Estimated by a model fitted to DFT

Within ML-hybrid DFT (HSE06), Nb substituting for Hf complexed with F substituting for O in baddeleyite-type HfO2 (remark: shallow levels aren't counted) is found to have a trap level E_t − E_v (2+/1+) of 3.39 eV.

Pt substituting for Si complexed with Pd substituting for Si in 4H-SiC was studied in ML-estimated hybrid DFT (HSE06) (remark: shallow levels aren't counted), where its trap level E_t − E_v (1+/0) equals 0.34 eV.